Estimated by a model fitted to DFT

Within ML-predicted r2SCAN+rVV10, the ε-Cu15Si4(100)/anti-Ruddlesden-Popper Ca4P2O(001) interface (remark: this method failed a lab check: work of separation) is found to have a work of separation of 1.69 J/m².
Within ML-predicted r2SCAN+rVV10, Im-3m Ta(110) on Fm-3m CoSi2(110) is found to have a work of separation of 4.73 J/m².
Within ML-predicted r2SCAN+rVV10, Pm-3m SrMg(100) on I4/mcm Zr2Si(001) is found to have a work of separation of 2.18 J/m².
Pnma Pt3Ge2(001) on Fm-3m GeTe(111) was studied in ML-predicted r2SCAN+rVV10 (remark: this method failed a lab check: work of separation), where its work of separation equals 1.04 J/m².